Provenance: each value below was estimated by a machine-learned model emulating the named method, and none was calculated or measured. Some random noise has been added.

Note that the estimated r2SCAN meta-GGA work of separation after relaxation for Ir(001)/TiO2-ended BaTiO3(001) with C at an areal density of 9.5 nm^-2 between film and substrate (remark: not checked against measurements) is 1.0 J m-2.
Next is the interface between Re(0001) and TiC(110) containing 12.9 atoms/nm² of Mg (remark: this method has passed no lab check, and failed one on pairs that react), where estimated r2SCAN+rVV10 puts the work of separation at 2.7 J m-2.
[estimated r2SCAN meta-GGA] The relaxed work of separation (impurity left on the energetically preferred surface) for the In(101)/TiSi(001) boundary decorated with 5.9e14 atoms/cm² of Cl (remark: not checked against measurements) is 0.40 J m-2.
The relaxed interfacial work of separation that estimated r2SCAN+rVV10 assigns to the W(110)/WSi2(101) interface after the addition of F impurities at 9.3e14 cm⁻² (remark: this method has passed no lab check, and failed one on pairs that react) is about 0.7 J m-2.
